# Approximate values from a learned model for real and hypothetical materials (not simulated directly)

monoclinic CdV2O6 (C2/c, no. 15) by ML-HSE -> predicted band gap 4.27 eV
film of R-3m GaGeTe(0001) on P63/mmc MoTe2(0001) by ML-r²SCAN+rVV10 (remark: this method failed a lab check) -> ideal work of separation (W_sep) 0.26 J/m^2
AgBiMo2O8 (I-4), (312) surface, from the bulk band edges by ML-HSE -> VBM depth below vacuum 7.54 eV
hexagonal Co3SnGe2 (P6/mmm, no. 191) by ML-GGA-PBEsol -> bulk resistivity at room temperature 8.9 μΩ cm